compound  symmetry  system  functional  valence band maximum below the vacuum level [eV]
C1 N2 S2 Y2 (011)  Immm  -  ML-r2SCAN meta-GGA  6.2
Sn4(CO3)I6·H2O  P21/m  (001) surface  ML-r²SCAN+rVV10  5.8
Hf1 Mg1 S4 Zn1 (111)  P4₁22  -  ML-r²SCAN+rVV10  5.6
Hg1 La2 O4 (113̄)  C2/m  -  ML-r2SCAN meta-GGA  5.4